These calculated values have been blurred a little, so none is exact.

We report the approximate hybrid DFT (HSE06) VBO (Ge relative to Si) for the Ge/Si(110) interface as about 0.95 eV.
According to approximate hybrid DFT (HSE06), the trap level Et − Ev (−2/−3) for a niobium–vacancy defect pair (Nb_Zr–V_O) in monoclinic ZrO2 equals 5.17 eV.
Within approximate DFT (r2SCAN), the metastable trap level Et − Ev (+2/+1) for an arsenic–antimony defect pair (As_Ge–Sb_Ge) in rutile GeO2 (P42/mnm) comes to 2.5 eV.
Property: dopant energy difference (Si0.5Ge0.5 interior minus Si interior); system: Si0.5Ge0.5 on (001) Si with Zn substitution for either Ge or Si at the interface (1.69 × 10¹⁴ atoms per square centimeter) (remark: the alloy is an ordered stand-in); approximate hybrid DFT (HSE06) value: about -0.5 eV.
The predicted upper bound to the energy barrier for migration in three dimensions for B_i migration in Co (P63/mmc, hcp), using approximate DFT (r2SCAN), is about 1.7 eV.
The approximate hybrid DFT (HSE06) migration energy along [0 0 1] for N_i migration in YF3 (Pnma, orthorhombic, charge state -3) (remark: r2SCAN's barrier changed by +0.31 eV from the smaller supercell to the larger, so it may not be converged in the cell's size) is 1.5 eV.
Our approximate DFT (r2SCAN) estimate of the trap level Et − Ev (−1/−2) for a nitrogen–titanium defect pair (N_O–Ti_Hf) in ordered Hf0.5Zr0.5O2 (Pc, atomically ordered alloy) is 4.23 eV.
Evaluating the trap depth Ec − Et (0/−1) for an yttrium–zirconium defect pair (Y_Hf–Zr_Hf) in monoclinic HfO2 with approximate hybrid DFT (HSE06) gives 5.0 eV.
Q: What is the approximate DFT (r2SCAN) metastable trap level Et − Ev (0/−1) for a magnesium–strontium defect pair (Mg_Hf–Sr_Hf) in monoclinic HfO2 (P21/c) (remark: the host may rearrange around Mg_Hf–Sr_Hf(0))? A: 0.7 eV.
In approximate HSE06+SOC, the CBO (second layer relative to the first layer) associated with the AlSb0.375As0.625/GaAs heterojunction on AlP0.5625Sb0.4375(001) is about -0.38 eV.
If you need the CBO (film relative to the substrate) for the P3121 GeO2(10-10)/C2/c Nb2O5(100) interface, approximate r²SCAN+rVV10 with HSE06 band edges gives about -0.1 eV.
The approximate hybrid DFT (HSE06) value of the metastable trap depth Ec − Et (+2/+1) for a nitrogen–zinc defect pair (N_O–Zn_Al) in α-Al2O3 is 6.7 eV.
Modelling a nitrogen–hydrogen defect pair (N_B–H_i) in h-BN (remark: at or just beyond a band edge in HSE06) with approximate DFT (r2SCAN), one finds that the trap level Et − Ev (+2/+1) is about -0.87 eV.
Within the approximate r²SCAN (Ansatz, on a learned potential's structure, mesh ang: 32) approximation, the grain boundary segregation energy per defect for the (110) twist grain boundary (Σ = 3) of Mo with N inserted interstitially in cavity 1 takes the value about -0.4 eV.
At the approximate hybrid DFT (HSE06) level, the migration energy along [0 0 1] for Sc migration by the vacancy mechanism in ZrO2 (P21/c, monoclinic, on Zr's site, paired with a vacancy of Zr, charge -5) (remark: The guest and the vacancy have formal charges of one sign, so they may repel, and be kept together only by the definition) is 3.11 eV.
We consider a fluorine–vacancy defect pair (F_O–V_Si) in ZrSiO4 (I41/amd) (remark: F_O–v_Si can rearrange into a lower defect), for which the approximate DFT (r2SCAN) lowest obtained energy ΔE_min at 3.56 Å defect spacing and charge -3, measured from the closest-pair configuration is 2.2 eV.
What does approximate hybrid DFT (HSE06) give for the trap level Et − Ev (0/−1) of carbon incorporated on the sulfur sublattice (C_S) in 2H-MoS2 (P63/mmc)? 0.85 eV.
Q: What is the approximate r²SCAN+rVV10 with HSE06 band edges electron barrier height for a film of I4/mmm TiAl3(112) on F-43m AlP(110) (remark: this method failed a lab check: a barrier's change between two metals on one substrate)? A: 0.73 eV.
